Output of a DFT surrogate for real and hypothetical materials (not calculations):

Q: What does ML-r²SCAN+rVV10 with HSE06 band edges give for monolayer h-BN on Ru(10-10) (remark: this method failed a lab check)?
A: The electron barrier is 2.38 eV.

Q: What does ML-r²SCAN+rVV10 with HSE06 band edges give for ML BiOBr in contact with NiSi2 (110) (remark: this method failed a lab check)?
A: The electron barrier is -0.19 eV.

Q: What does ML-r²SCAN+rVV10 with HSE06 band edges give for monolayer WSSe (Se side down) on Os(0001) (remark: this method failed a lab check)?
A: The electron barrier is 0.96 eV.

Q: What does ML-r²SCAN+rVV10 with HSE06 band edges give for ML ZrSe2 in contact with Ag (110) (remark: this method failed a lab check)?
A: The electron barrier is 0.22 eV.

Task: estimate the ML-r²SCAN+rVV10 with HSE06 band edges result for monolayer BiOI on Ir(100) (remark: this method failed a lab check).
Answer: electron barrier -0.34 eV

Task: estimate the ML-r²SCAN+rVV10 with HSE06 band edges result for ML InSe in contact with Bi (0001) (remark: this method failed a lab check).
Answer: electron barrier 0.26 eV

Task: estimate the ML-r²SCAN+rVV10 with HSE06 band edges result for monolayer SnS2 on Y(0001) (remark: this method failed a lab check).
Answer: electron barrier 0.74 eV

Q: What does ML-r²SCAN+rVV10 with HSE06 band edges give for ML PtSe2 in contact with Ag (100) (remark: this method failed a lab check)?
A: The electron barrier is 0.75 eV.